Estimates from a network trained on simulations for known or invented materials:

| Formula | Method | Band offset VBM(SrTiO3) − VBM(InGaN2) [eV] |
|---|---|---|
| cubic strontium titanate (100) grown on orthorhombic InGaN2(010) [wurtzite (10-10)] | ML-r2SCAN+rVV10 with HSE06 band edges | -1.03 |